Sm(CO3)2 [P4/mnc] by ML-r2SCAN+U+rVV10 → ρ·λ 61 ×10⁻¹⁶ Ω m²
Ni2H [Pbcn] by ML-r²SCAN → maximum magnetic moment on an individual atom 0.5 Bohr magnetons
Sr3Be7Ni3F26 [P-1] by ML-r2SCAN + SOC → r²SCAN bandgap including SOC 4.0 eV
Ti4Fe9Ni9Rh2 [P1] by ML-r²SCAN → minimum principal-axis bare plasma energy ħω_p,min 2.6 eV
NaBr (100)/tetragonal PbTiO3 (210) heterointerface, fit 3 by ML-r2SCAN+rVV10 with HSE06 band edges → conduction band offset of NaBr with respect to PbTiO3 1.9 eV
Mg2TeS4 [Pnna] by ML-DD-r2SCANH with spin-orbit coupling → DD-r²SCANH E_g(min. direct) − E_g(fundamental) 0.05 eV
Y3Th9O4 [Cm] by ML-r2SCAN+rVV10 → elastic stiffness C66 41 GPa
SrBi2Ta2O9 (110)/KNbO3 (100) by ML-r2SCAN+rVV10 → minimum distance across the interface d_min 2.1 angstrom